Rough figures, taken from calculations and perturbed at random

formula, space group, system, method, remark, ε(+2/+4) − E_v [eV]
monoclinic hafnium oxide, P2_1/c, C(O)–Sr(Hf) center, approximate HSE06 hybrid DFT, C_O–Sr_Hf(+4) may not be converged, 2.61